Sm4TeSeS2O2 (Cm)
functional: ML-r2SCAN
electronic dielectric constant: 6.5

SrBe15SnTe9Se8 (R3)
functional: ML-r2SCAN
r2SCAN electronic dielectric constant: 6.8

ordered Hg0.75Zn0.25S (P-43m)
functional: ML-r²SCAN and r²SCAN+rVV10
electronic dielectric constant: 9

MnCr(PO4)2 (P1)
functional: ML-HSE06
electronic dielectric constant: 3.6

ZnAl3SnAs5 (C2/m)
functional: ML-r2SCAN
electronic dielectric constant: 10

Cs2SnSe3 (C2/m)
functional: ML-HSE06
electronic dielectric constant: 3.9

Cs8AuTl3In5Ga3 (P63)
functional: ML-r2SCAN
r2SCAN electronic dielectric constant: 10

GeVH5 (C2/c)
functional: ML-HSE06
electronic dielectric constant: 6.7